Predictions of a model fitted to DFT for real and hypothetical materials.

| Crystal | Space group | Case | Theory | Remark | Result |
|---|---|---|---|---|---|
| monolayer TiS3 on an IrO2(110) electrode | - | - | ML-r²SCAN+rVV10 with HSE06 band edges | this method failed a lab check | Schottky barrier Φ_n 0.15 eV |
| In4HfSiO4(VO4)4 | P-1 | neutral O vacancy, O-rich | ML-r2SCAN | - | formation energy E_f 4.06 eV |
| Mg | I4/mmm | single chromium impurity atom | ML-r2SCAN | - | heat of solution with respect to the pure elemental solute 0.73 eV |
| silicon aluminum tantalum oxide glass (Al/(Si+Al+Ta) = 0.16, Ta/(Si+Al+Ta) = 0.06) | - | - | an ML model of a learned potential | - | ρ_mass 2.54 g/cm^3 |
| crystalline Mo3WC4 on an Al2O3 substrate | - | - | ML-r2SCAN | a learned potential made the glass; this method failed a lab check | gate electrode EWF 4.23 eV |
| In0.1875Al0.375Ga0.4375As/AlAs on GaAs0.5625Sb0.4375(110) | - | - | ML-HSE06+SOC | this method failed a lab check | conduction-band edge of AlAs above that of In0.1875Al0.375Ga0.4375As 0.33 eV |
| GaN(000-1) with a MoIr overlayer | - | - | ML-r²SCAN with HSE06 band edges | this method failed a lab check | Schottky barrier Φ_n 1.11 eV |
| CaTiPd6 | P4/mmm | - | ML-r2SCAN | - | shear modulus of elasticity 55 GPa |
| tetragonal Pt2MnGa | - | (112) surface | ML-r2SCAN | - | adsorption energy E_ads of O at the r2SCAN level 0.49 eV |
| CaWO4(001) (scheelite type) covered by Al(001) | - | - | ML-r²SCAN+rVV10 with HSE06 band edges | - | Schottky barrier Φ_n 0.77 eV |
| AlSiPS | P3m1 | (11-20) surface | ML-RPBE | - | DFT (RPBE) adsorption energy for S* -0.66 eV |
| La2Zn7In | P-4m2 | - | ML-r2SCAN | - | shear modulus of elasticity 35.6 GPa |
| tellurium germanium titanium oxide glass (Ge/(Te+Ge+Ti) = 0.32, Ti/(Te+Ge+Ti) = 0.16) | - | - | ML-r2SCAN | a learned potential made the glass | low-frequency dielectric constant 16.0 |
| In0.375Al0.625N/ZnO heterostructure, pseudomorphic on GaN(0001) | - | - | ML-HSE06+SOC | this method failed a lab check | valence-band edge of In0.375Al0.625N above that of ZnO -0.03 eV |
| CaHgGa | P63mc | Ca_i diffusion, path: the easiest | ML-r²SCAN on a learned potential's paths | - | E_m 0.57 eV |
| hexagonal Ti(0001)/rhombohedral Al6Ge5(10-11) contact | - | - | ML-r²SCAN+rVV10 with HSE06 band edges | this method failed a lab check | Schottky barrier Φ_n 0.51 eV |